Machine-learning estimates, not calculations

compound & method & remark & work of separation [J m-2] \\
\hline
NaCl-type TbAs(100)/trigonal SrMg$_{2}$Bi$_{2}$(0001) & ML-estimated r²SCAN+rVV10 & this method failed a lab check: work of separation & 0.87 \\
Im-3m Mo(110) on Pm-3m CsPbCl3(110) & ML-estimated r²SCAN+rVV10 & this method failed a lab check: work of separation & 1.2 \\
P63/mmc Ru2B3(10-10) on Fm-3m Cu(111) & ML-estimated r²SCAN+rVV10 & - & 3.65 \\
trigonal MgBe$_{2}$N$_{2}$(0001)/yellow TlI(010) & ML-estimated r²SCAN+rVV10 & - & 0.33 \\
tetragonal TiAl$_{3}$(001)/monoclinic Ni$_{3}$Sn$_{4}$(001) & ML-estimated r²SCAN+rVV10 & - & 2.8 \\
body-centered cubic Mo(110)/cubic ErSb(100) & ML-estimated r²SCAN+rVV10 & - & 2.54 \\
P63/mmc Ti(10-10) on P213 RuGe(100) & ML-estimated r²SCAN+rVV10 & this method failed a lab check: work of separation & 5 \\
wolframite-type ZnWO$_{4}$(010)/tetragonal MnF$_{2}$(100) & ML-estimated r²SCAN+rVV10 & - & 0.59 \\
body-centered cubic Nb(110)/cubic perovskite RbCaF$_{3}$(100) & ML-estimated r²SCAN+rVV10 & this method failed a lab check: work of separation & 0.7 \\
tetragonal ZrSiSe(001)/cubic BaNbO$_{3}$(100) & ML-estimated r²SCAN+rVV10 & - & 1.15 \\
Fm-3m ZrN(100) on I4/mmm K2MgH4(001) & ML-estimated r²SCAN+rVV10 & this method failed a lab check: work of separation & 0.56 \\
orthorhombic LaRh(001)/trigonal SnSe$_{2}$(0001) & ML-estimated r²SCAN+rVV10 & this method failed a lab check: work of separation & 2.37 \\